At the ML-DD-RSH-CAM with spin-orbit coupling level, CdTe3O8 [P42/m] shows an estimated band gap of 4.4 eV.
At the ML-HSE level, Cu3As2Au3P6 [I-43m, #217] shows an estimated band gap of 0.8 eV.
According to ML-DD-RSH-CAM with spin-orbit coupling, BaTl2P2 [P6_3/mmc, #194] has an estimated band gap of 0.3 eV.
According to ML-HSE, NaYGa4O8 [P21] has an estimated band gap of 4.7 eV.
At the ML-HSE level, Y10Ge2O19 [Cmc2_1, #36] shows an estimated band gap of 5.1 eV.
At the ML-HSE level, Ag3Bi4S8 [C2/m, #12] shows an estimated band gap of 0.0 eV.
At the ML-HSE level, Li2CaMg2ON2 [R-3m, #166] shows an estimated band gap of 3.7 eV.
According to ML-HSE, Sr8Sb4H2O [I4/mmm, #139] has an estimated band gap of 1.6 eV.
At the ML-HSE level, C20H34N4O8Pd [P-1, #2] shows an estimated band gap of 4.0 eV.
At the ML-HSE level, NiTiTe3 [P6_3mc, #186] shows an estimated band gap of 0.0 eV.
At the ML-HSE level, ScClF2 [P3_221, #154] shows an estimated band gap of 5.9 eV.
According to ML-PBE0, Ca2LaMg2Ge2O8(AsO4) [I4_1/acd, #142] has an estimated band gap of 5.8 eV.